# Properties predicted by machine learning for possibly hypothetical materials (not first-principles results)

* film of 1T'-MoTe2 (001) on cubic PbTe (111): ML-r2SCAN+rVV10 with HSE06 band edges (remark: this method failed a lab check) n-type barrier height 0.54 eV
* film of rhombohedral Ti2O3 (0001) on cubic C (111): ML-r2SCAN+rVV10 with HSE06 band edges (remark: this method failed a lab check) n-type barrier height 3.99 eV
* Pnma IrGe(001) on I-42d AgAlSe2(101): ML-r2SCAN+rVV10 with HSE06 band edges (remark: this method failed a lab check) n-type barrier height 1.11 eV
* film of monoclinic ZrTe3 (001) on tetragonal ZnP2 (001): ML-r2SCAN+rVV10 with HSE06 band edges (remark: this method failed a lab check) n-type barrier height 1.57 eV
* P63/mmc Co(10-10) on C2/m As2Te3(100): ML-r2SCAN+rVV10 with HSE06 band edges (remark: this method failed a lab check) n-type barrier height 0.23 eV
* film of tetragonal WSi2 (110) on cubic MnO (100): ML-r2SCAN+rVV10 with HSE06 band edges (remark: this method failed a lab check) n-type barrier height 1.14 eV
* film of tetragonal Co2B (110) on orthorhombic Sn2S3 (001): ML-r2SCAN+rVV10 with HSE06 band edges (remark: this method failed a lab check) n-type barrier height 0.57 eV
* film of hexagonal Ti2AlC (0001) on ferroelectric orthorhombic HfO2 (110), fit 3: ML-r2SCAN+rVV10 with HSE06 band edges (remark: this method failed a lab check) n-type barrier height 1.19 eV
* film of orthorhombic Zr3AlN (021) on orthorhombic Sb2Se3 (100): ML-r2SCAN+rVV10 with HSE06 band edges (remark: this method failed a lab check) n-type barrier height 0.53 eV
* film of fluorite-type PtIn2 (111) on orthorhombic BaBr2 (001): ML-r2SCAN+rVV10 with HSE06 band edges (remark: this method failed a lab check) n-type barrier height 2.26 eV
* film of monoclinic NbSb2 (001) on orthorhombic In4Se3 (010): ML-r2SCAN+rVV10 with HSE06 band edges (remark: this method failed a lab check) n-type barrier height 0.11 eV
* film of pyrite-type CuS2 (100) on cubic BaSnO3 (100): ML-r2SCAN+rVV10 with HSE06 band edges (remark: this method failed a lab check) n-type barrier height 1.37 eV
* film of tetragonal YSi2 (001) on cubic KZnF3 (100): ML-r2SCAN+rVV10 with HSE06 band edges (remark: this method failed a lab check) n-type barrier height 2.35 eV
* film of delafossite PtCoO2 (01-12) on cubic GaN (100): ML-r2SCAN+rVV10 with HSE06 band edges (remark: this method failed a lab check) n-type barrier height 1.32 eV
* film of 1T-PdTe2 (0001) on rhombohedral Sb2Te3 (0001): ML-r2SCAN+rVV10 with HSE06 band edges (remark: this method failed a lab check) n-type barrier height -0.01 eV
* Pnma Ni2Ge(001) on Pbcm TlF(100): ML-r2SCAN+rVV10 with HSE06 band edges (remark: this method failed a lab check) n-type barrier height 0.97 eV
* film of tetragonal MoO2 (100) on cubic ZnS (110): ML-r2SCAN+rVV10 with HSE06 band edges (remark: this method failed a lab check) n-type barrier height 2.32 eV
* film of body-centered tetragonal In (001) on BeAl2Te4 (100) (I-4): ML-r2SCAN+rVV10 with HSE06 band edges (remark: this method failed a lab check) n-type barrier height 1.00 eV
* film of tetragonal CuAl2 (101) on double perovskite Ca3WO6 (010): ML-r2SCAN+rVV10 with HSE06 band edges (remark: this method failed a lab check) n-type barrier height 0.30 eV
* Pm-3m NbO(100) on Fm-3m NaF(100): ML-r2SCAN+rVV10 with HSE06 band edges (remark: this method failed a lab check) n-type barrier height 1.50 eV
* P-3m1 Sc2C(0001) on P-3m1 AgScSe2(0001): ML-r2SCAN+rVV10 with HSE06 band edges (remark: this method failed a lab check) n-type barrier height 0.12 eV
* film of monoclinic TaTe2 (20-1) on monoclinic Cu2GeS3 (010): ML-r2SCAN+rVV10 with HSE06 band edges (remark: this method failed a lab check) n-type barrier height 0.57 eV
* Fm-3m NbN(100) on P63/mmc K3As(0001): ML-r2SCAN+rVV10 with HSE06 band edges (remark: this method failed a lab check) n-type barrier height 0.13 eV
* film of orthorhombic TiGe2 (010) on orthorhombic TlI (001): ML-r2SCAN+rVV10 with HSE06 band edges (remark: this method failed a lab check) n-type barrier height 0.65 eV
* film of cubic ZrMo2 (111) on tetragonal MgF2 (100): ML-r2SCAN+rVV10 with HSE06 band edges (remark: this method failed a lab check) n-type barrier height 2.19 eV
* film of orthorhombic PdSi (111) on orthorhombic ThS2 (001), fit 2: ML-r2SCAN+rVV10 with HSE06 band edges (remark: this method failed a lab check) n-type barrier height 0.26 eV
* film of cubic LaSb (100) on cubic BaZrO3 (100), fit 2: ML-r2SCAN+rVV10 with HSE06 band edges (remark: this method failed a lab check) n-type barrier height 0.80 eV
* film of orthorhombic Ni2Ge (101) on cubic Si (110), fit 4: ML-r2SCAN+rVV10 with HSE06 band edges (remark: this method failed a lab check) n-type barrier height 0.55 eV
* film of orthorhombic Ni2Ge (001) on cubic SrS (100): ML-r2SCAN+rVV10 with HSE06 band edges (remark: this method failed a lab check) n-type barrier height 1.11 eV
* C2/m Ni3Sn4(100) on P213 FeSi(100): ML-r2SCAN+rVV10 with HSE06 band edges (remark: this method failed a lab check) n-type barrier height 0.79 eV
* film of fcc Ag (111) on orthorhombic AgCu2PS4 (010): ML-r2SCAN+rVV10 with HSE06 band edges (remark: this method failed a lab check) n-type barrier height 1.23 eV
* film of cubic ScB12 (110) on hexagonal AlN (10-10): ML-r2SCAN+rVV10 with HSE06 band edges (remark: this method failed a lab check) n-type barrier height 2.49 eV